Estimated by a model fitted to DFT

## I41/amd Sn(101) on P63/mmc Ru(10-10)
surrogate r2SCAN+rVV10 results
work of separation W_sep: 3.43 J/m2

## cubic LaCd(100) on cubic HoTl(100)
surrogate r2SCAN+rVV10 results
work of separation W_sep: 2.48 J/m2

## cubic SrTl(110) on tetragonal FePt(001)
surrogate r2SCAN+rVV10 results
work of separation W_sep: 2.64 J/m2

## P63/mmc Ho(10-11) on P6/mmm LaZn5(10-10)
surrogate r2SCAN+rVV10 results
work of separation W_sep: 2.79 J/m2

## NaTaO₃(001)–Mo(110) interface
surrogate r2SCAN+rVV10 results
remark: this method failed a lab check: a work of adhesion's change between two substrates
work of separation W_sep: 1.89 J/m2

## fcc Cu(111) on orthorhombic IrGe(101)
surrogate r2SCAN+rVV10 results
work of separation W_sep: 3.1 J/m2

## tetragonal Fe₂B(001) on cubic V₃Sb(100)
surrogate r2SCAN+rVV10 results
work of separation W_sep: 4.95 J/m2

## hexagonal WSe₂(0001) on rhombohedral KNdS₂(10-14)
surrogate r2SCAN+rVV10 results
work of separation W_sep: 0.3 J/m2

## tetragonal MoSi₂(101) on B2 TiRe(110)
surrogate r2SCAN+rVV10 results
work of separation W_sep: 5.02 J/m2

## trigonal Ho₂O₂Se(0001) on orthorhombic Ag₃PS₄(010)
surrogate r2SCAN+rVV10 results
work of separation W_sep: 0.57 J/m2

## TiSi-terminated Ti₅Si₃(0001)–Ti(0001) interface
surrogate r2SCAN+rVV10 results
remark: this method has passed no lab check, and failed one on pairs that react
work of separation W_sep: 4.3 J/m2

## hexagonal AlN(11-20) on cubic ScNiBi(110)
surrogate r2SCAN+rVV10 results
work of separation W_sep: 1.63 J/m2

## cubic FeRh(110) on β-SiB₃(010)
surrogate r2SCAN+rVV10 results
remark: this method failed a lab check: work of separation
work of separation W_sep: 3.34 J/m2

## Cmcm YGe(111) on P63/mmc WSe2(0001)
surrogate r2SCAN+rVV10 results
remark: this method failed a lab check: work of separation
work of separation W_sep: 0.53 J/m2

## α-Th(111) on trigonal ThCu₂P₂(0001)
surrogate r2SCAN+rVV10 results
remark: this method failed a lab check: work of separation
work of separation W_sep: 2.39 J/m2

## hexagonal NiAs(10-10) on orthorhombic Ag₂O₃(010)
surrogate r2SCAN+rVV10 results
remark: this method failed a lab check: work of separation
work of separation W_sep: 4.31 J/m2

## cubic BaSnO₃(110) on hexagonal MoS₂(0001)
surrogate r2SCAN+rVV10 results
work of separation W_sep: 0.4 J/m2

## bcc Cs(100) on sodalite-type Ca₄Al₆O₁₃(100)
surrogate r2SCAN+rVV10 results
remark: this method failed a lab check: work of separation
work of separation W_sep: 0.53 J/m2

## Immm Na2PtO2(001) on Pnma LaAsTe(001)
surrogate r2SCAN+rVV10 results
work of separation W_sep: 0.54 J/m2

## P63mc MgTe(10-10) on P42/mnm ZnF2(110)
surrogate r2SCAN+rVV10 results
work of separation W_sep: 0.87 J/m2

## cubic Ge(100) on cubic CsPbCl₃(100)
surrogate r2SCAN+rVV10 results
work of separation W_sep: 0.4 J/m2

## orthorhombic Sr₂In₂O₅(100) on cubic CsCl(100)
surrogate r2SCAN+rVV10 results
work of separation W_sep: 1.04 J/m2

## hexagonal AuSn(0001) on orthorhombic Hf₃AlN(001)
surrogate r2SCAN+rVV10 results
work of separation W_sep: 3 J/m2

## orthorhombic BaAg₂(011) on cubic ZnGa₂O₄(111)
surrogate r2SCAN+rVV10 results
remark: this method failed a lab check: work of separation
work of separation W_sep: 2.48 J/m2

## cubic La(111) on monoclinic Ir₄Si₅(10-1)
surrogate r2SCAN+rVV10 results
work of separation W_sep: 3.39 J/m2

## cubic C(100) on tetragonal CaMoO₄(101)
surrogate r2SCAN+rVV10 results
work of separation W_sep: 0.63 J/m2

## Pnma NiGe(001) on Cmcm YGe3(021)
surrogate r2SCAN+rVV10 results
work of separation W_sep: 1.85 J/m2

## orthorhombic Ru₄Si₃(001) on fluorite-type PtIn₂(111)
surrogate r2SCAN+rVV10 results
work of separation W_sep: 2.55 J/m2

## ScB₂(10−11)–La(111) interface
surrogate r2SCAN+rVV10 results
remark: this method has passed no lab check, and failed one on pairs that react
work of separation W_sep: 2.37 J/m2

## CsCl-type NdZn(110) on cubic KZnF₃(110)
surrogate r2SCAN+rVV10 results
remark: this method failed a lab check: work of separation
work of separation W_sep: 1.36 J/m2

## cubic PtAl(100) on tetragonal Ti₅Si₄(101)
surrogate r2SCAN+rVV10 results
work of separation W_sep: 3.07 J/m2

## P63/mmc Tl(0001) on Pnnm PtGe2(110)
surrogate r2SCAN+rVV10 results
work of separation W_sep: 1.05 J/m2